Surrogate-model predictions

P63/mmc Ti2AlC(0001) on R-3m KPrS2(10-14) by ML-predicted r2SCAN+rVV10 (remark: this method failed a lab check: work of separation) -> work of separation 1.54 J m-2
IrO2(100) with a FeNi3(110) overlayer by ML-predicted r2SCAN+rVV10 -> work of separation 3.42 J m-2
Fe3Al2Si4(021) with a HfIr3(110) overlayer by ML-predicted r2SCAN+rVV10 -> work of separation 5 J m-2
V3B4(110) with a TaNi2(110) overlayer by ML-predicted r2SCAN+rVV10 -> work of separation 4.96 J m-2
SiO2(001) (I-42d) with a ScNbO4(010) overlayer by ML-predicted r2SCAN+rVV10 -> work of separation 2.48 J m-2
CaGeN2(110) with a GeSb2Te4(0001) overlayer by ML-predicted r2SCAN+rVV10 -> work of separation 0.41 J m-2
SnS2(0001) with a LaCuO2(01-12) overlayer by ML-predicted r2SCAN+rVV10 -> work of separation 0.58 J m-2
BaF2(111) with a Cu(111) overlayer by ML-predicted r2SCAN+rVV10 (remark: this method failed a lab check: work of separation) -> work of separation 0.51 J m-2
LaScO3(001) with a Ba2CaWO6(112) overlayer by ML-predicted r2SCAN+rVV10 -> work of separation 2.83 J m-2
Si3Ge(110) [diamond structure (100)] with a V8N(110) overlayer by ML-predicted r2SCAN+rVV10 (remark: this method failed a lab check: work of separation) -> work of separation 3.85 J m-2
P63/m Nb3Te4(10-10) on I4/mmm TiGa3(001) by ML-predicted r2SCAN+rVV10 -> work of separation 1.64 J m-2
Ga2AsP(112) [zincblende (110)] with a Pd(110) overlayer by ML-predicted r2SCAN+rVV10 (remark: this method failed a lab check: work of separation) -> work of separation 3.12 J m-2
P6/mmm CoSn(10-10) on Pm-3m HoHg(100) by ML-predicted r2SCAN+rVV10 -> work of separation 3.12 J m-2
RbTbS2(0001) with a Ti3SiC2(0001) overlayer by ML-predicted r2SCAN+rVV10 (remark: this method failed a lab check: work of separation) -> work of separation 0.46 J m-2
AuSn4(001) with an Al(100) overlayer by ML-predicted r2SCAN+rVV10 -> work of separation 1.15 J m-2
Ac2O3(01-11) with a Sb2TeSe2(0001) overlayer by ML-predicted r2SCAN+rVV10 -> work of separation 0.72 J m-2
NbGe2(10-11) with a Re(0001) overlayer by ML-predicted r2SCAN+rVV10 -> work of separation 3.81 J m-2
Au(001) coating on In2O3(11−20) (corundum structure) by ML-predicted r2SCAN+rVV10 (remark: this method failed a lab check: a work of adhesion's change between two substrates) -> work of separation 1.09 J m-2
P63/mmc Tm(0001) on P63/mmc Sr(0001) by ML-predicted r2SCAN+rVV10 -> work of separation 1.5 J m-2
P-6m2 MoC(11-20) on R-3m RbLuO2(0001) by ML-predicted r2SCAN+rVV10 (remark: this method failed a lab check: work of separation) -> work of separation 0.46 J m-2
Ir(001) coating on Al-terminated Nb2AlC(0001) (211 MAX type) by ML-predicted r2SCAN+rVV10 (remark: this method has passed no lab check, and failed one on pairs that react) -> work of separation 5.93 J m-2
LuNiSb(110) with a Mo3B2(100) overlayer by ML-predicted r2SCAN+rVV10 (remark: this method failed a lab check: work of separation) -> work of separation 3.37 J m-2
KO(110) with an Y2C(0001) overlayer by ML-predicted r2SCAN+rVV10 (remark: this method failed a lab check: work of separation) -> work of separation 2.35 J m-2
Ba3GeO(010) with a zinc-blende BN(110) overlayer by ML-predicted r2SCAN+rVV10 -> work of separation 0.85 J m-2
PbS(110) with a BaF2(110) overlayer by ML-predicted r2SCAN+rVV10 -> work of separation 0.53 J m-2
GaAs(110) with a PdTe2(0001) overlayer by ML-predicted r2SCAN+rVV10 (remark: this method failed a lab check: work of separation) -> work of separation 0.36 J m-2
Cu2ZnGeS4(001) with a CoPt(001) overlayer by ML-predicted r2SCAN+rVV10 (remark: this method failed a lab check: work of separation) -> work of separation 2.36 J m-2
AlAs(100) with a RbF(100) overlayer by ML-predicted r2SCAN+rVV10 -> work of separation 0.89 J m-2
CaZn2P2(0001) with a Th(100) overlayer by ML-predicted r2SCAN+rVV10 (remark: this method failed a lab check: work of separation) -> work of separation 1.98 J m-2
AlInP2(100) [zincblende (110)] with a Tc(10-11) overlayer by ML-predicted r2SCAN+rVV10 (remark: this method failed a lab check: work of separation) -> work of separation 3.2 J m-2
C2/m NbAs2(001) on I4/mmm TiAl3(112) by ML-predicted r2SCAN+rVV10 -> work of separation 3 J m-2
BaSiO3(001) with an InGaN2(110) [wurtzite (10-10)] overlayer by ML-predicted r2SCAN+rVV10 -> work of separation 1.41 J m-2